Estimates, from a fitted model

# ML-estimated atomic volume Ω [Å³]; ML-estimated heat of formation [eV/atom]; ML-estimated shear modulus [GPa]; ML-estimated elastic modulus E [gigapascals]
K₂VB₃O₈ 13.04, -2.55, 23, 58
NaPb₂O₃ 17.24, -1.26, 19, 46.9
Sr₃CaTa₂O₉ (P3̄m1) 13.96, -3.35, 73, 181
Zn4Si4ZrB2H2O18 10.75, -2.61, 47, 124
Na₂Er₃Rh₉N₉ 12.20, -0.45, 74, 188
SiCdMo3O12 14.42, -2.09, 28, 71
K₂La₂Sb₂Se₉ 29.3, -1.17, 14, 35.0
YbCo₂PSb 16.09, -0.74, 61, 156